{"formula": "interface of Ba0.5Ca0.5Zr0.5Hf0.5O3 with silver niobate (substrate: Ba0.5Pb0.5ZrO3(001))", "xc": "an ML model of a dielectric-dependent hybrid with spin–orbit coupling", "remark": "this method failed a lab check", "ΔE_v (first layer relative to the second layer) [eV]": -1.13}
{"formula": "MnRuF5", "sg": "P-43m", "xc": "ML-r²SCAN+U", "average electron effective mass [m_0]": 5.3}